## CoCaC₂ (space group Cc), Co and Ca on each other's sites, charge: 0
ML-r²SCAN results
energy to exchange two nearby atoms: 5.52 eV

## Hf₃GeO₈ (space group P-43m)
ML-GW (G0W0@r²SCAN) results
predicted band gap: 6.73 eV

## SnSrGeO₅ (space group C2/c), (100) facet
ML-r²SCAN+rVV10 results
surface energy: 1.01 J/m²

## Sn₂Cs₂S₃ (space group P2₁3), (100) facet
ML-r²SCAN+rVV10 results
ionization energy: 3.85 eV

## amorphous Si₀.₈₈La₀.₁₂O₀.₄₅N
ML-r²SCAN+rVV10 results
remark: a learned potential made the glass
formation energy: -1.71 eV/atom

## CuMnGaSe3 (space group Cm)
ML-r²SCAN+rVV10 results
shear modulus: 22.9 GPa

## Rh3Ge5 (space group P21)
ML-r²SCAN results
predicted band gap: 0.00 eV

## P-3m1 CaZn2As2(0001) on Cmcm BaPdS2(110)
ML-r²SCAN+rVV10 with HSE06 band edges results
valence offset (film less substrate): 0.93 eV

## MnTi₆Se₂ (space group P-62m)
ML-r²SCAN results
bulk modulus: 125 GPa

## VO₅S (space group Pnma), (101) facet
ML-r²SCAN+rVV10 results
ionization energy: 6.88 eV

## AuBi₂CuVTa (space group I4/mmm)
ML-r²SCAN results
predicted band gap: 0.00 eV

## DyFrS₂ (space group R-3m), Zr substitutional on Dy (ZrDy)
ML-DD-RSH-CAM results
remark: further charges may be stable; 4f levels left out
transition level above valence band (+1/0): 3.02 eV

## In₂Cu₉Ca (space group R-3m), (01-18) facet
ML-r²SCAN+rVV10 results
work function: 4.00 eV

## Np₃AsTe₆ (space group P2₁/m)
ML-HSE06 results
predicted band gap: 0.00 eV

## La6Y2In5Ag3Te21 (space group P-1), La vacancy
ML-HSE06 results
remark: further charges may be stable
transition level above valence band (0/-1): 0.23 eV

## Fe(100)/AgInO₂(01-12)
ML-r²SCAN+rVV10 with HSE06 band edges results
remark: this method failed a lab check
electron barrier: -0.12 eV

## TiZrIn₄Se₁₀ (space group Pnma)
ML-r²SCAN+rVV10 results
formation energy: -0.91 eV per atom

## C2/m Ga2O3(100) on P-4m2 Si3Ge(110) [diamond structure (100)]
ML-r²SCAN+rVV10 with HSE06 band edges results
valence offset (film less substrate): -3.59 eV

## TiO₂(112) (I4₁/amd) on HgF₂(110)
ML-r²SCAN+rVV10 with HSE06 band edges results
valence offset (film less substrate): 0.88 eV

## C₂H₁₄F₂Fe₂Se₂O₁₀S₂ (space group P-1)
ML-r²SCAN+U+rVV10 and HSE06 results
static dielectric constant: 5.13

## UHf₉ClO₂₃ (space group Pmm2)
ML-r²SCAN+rVV10 and HSE06 results
static dielectric constant: 30.9

## SrZn₂P₂(0001) covered by Bi₂Te₃(0001), lattice match 2
ML-r²SCAN+rVV10 results
remark: this method failed a lab check
work of separation: 0.41 J/m²

## ZnBaO₂ (space group P3₁21), H interstitial (Hᵢ), Δμ at the growth limit of lowest defect ΔHf
ML-r²SCAN with HSE06 band edges results
remark: further charges may be stable
formation energy with Fermi level in mid gap: 0.68 eV

## BAs(110)/Os(0001) interface
ML-r²SCAN+rVV10 results
remark: this method failed a lab check
work of separation: 2.96 J/m²

## C₁₀H₁₃N₃O₇ (space group P-42m)
ML-r²SCAN and r²SCAN+rVV10 results
static dielectric constant: 4.05

## PtTl on an amorphous ZrO₂ substrate
ML-r²SCAN results
remark: a learned potential made the glass
unrelaxed work of separation: 0.34 J/m²

## In₂MgSe₄ (space group R-3m)
ML-r²SCAN+rVV10 results
predicted band gap: 0.88 eV

## MoLaO₄Cl (space group P2₁/c), Mo vacancy defect (VMo)
ML-DD-RSH-CAM results
remark: further charges may be stable
transition level above valence band (+1/0): 2.53 eV

## anti-bixbyite Mg₃N₂, Ge substitutional on N (GeN)
ML-DD-RSH-CAM results
remark: further charges may be stable
transition level above valence band (+1/0): 1.98 eV

## Ca₃Ti₂O₇(100) on Si(110)
ML-r²SCAN+rVV10 with HSE06 band edges results
valence offset (film less substrate): -3.41 eV

## monolayer PbI2 on Ag(100)
ML-r²SCAN+rVV10 with HSE06 band edges results
remark: this method failed a lab check
electron barrier: -0.25 eV

## NbAg₂Ba₂F₁₂ (space group P-1)
ML-r²SCAN+U results
bulk modulus: 43.9 GPa